Properties predicted by machine learning for materials that may not exist:

We ran ML-DFT-r2SCAN on CaLa (Cmcm) and found that its phonon-limited resistivity at 300 K is 89 μΩ cm.